Estimated by a model fitted to DFT

| crystal | functional | remark | work of separation [J/m²] |
|---|---|---|---|
| P6/mmm TaB2(10-12) on I-42d AgAlSe2(101) | surrogate r2SCAN+rVV10 | this method failed a lab check: work of separation | 2.15 |